Neural-network predictions for possibly hypothetical materials (not first-principles results).

According to ML-r²SCAN + spin-orbit coupling, MgGa2TeSe3 (P1) has a r2SCAN band gap with spin-orbit coupling of 2.1 eV.

At the ML-r²SCAN + spin-orbit coupling level, NaMnInSnCl6 (Pnma) shows a r2SCAN band gap with spin-orbit coupling of 2.8 eV.

At the ML-r²SCAN + spin-orbit coupling level, SrSn3Te4 (P4/mmm) shows a r2SCAN band gap with spin-orbit coupling of 0.1 eV.

At the ML-r²SCAN + spin-orbit coupling level, ordered K0.25Cs0.75Cl (Cmmm) shows a r2SCAN band gap with spin-orbit coupling of 5.4 eV.